Estimates, from a fitted model

Columns: ML-estimated static dielectric constant; ML-estimated thermal conductivity [W/(m K)]; ML-estimated Debye temperature [K]; ML-estimated highest optical phonon frequency [cm-1]; ML-estimated formation enthalpy [eV atom⁻¹]
Rb2Re3H3C3S4O6 is 7.4 1.68 200 2500 -0.98
Sr2Zn0.38Re1.62O6 is 22.2 2.16 400 770 -2.39
Na4Mg6B2C3O14 is 7.8 2.38 550 1700 -2.45
NiTiTa2O8 is 27.7 2.46 500 890 -2.83
Gd2Ge3O9 is 10.7 3.40 400 880 -2.68
KSr3TaO6 is 16.3 1.40 360 760 -3.08
PbTi0.5Hf0.5O3 (P4mm) is 358 1.84 290 750 -2.62
Sr3Lu2O5Cl2 is 14.4 2.52 320 610 -3.41
Ba2YbNbCe0.0045Zr0.0135O6.036 is 34.9 3.02 400 760 -3.46
Ba0.6Ca2.4Co2O6 is 13.7 2.27 390 660 -2.36
PdBr is 9.9 8.1 160 240 -0.36
Na1.16In1.15Tl0.03Sb0.66O4 is 12.3 3.58 420 710 -1.88
SrGaF5 is 8.4 2.06 340 610 -3.51
DyTiNbO6 (Pbcn) is 25.8 2.27 480 870 -3.37
Ba3Ge6S12N2 is 10.6 1.06 260 690 -1.00
La0.8VGa0.2O4 is 14.0 2.65 400 920 -2.99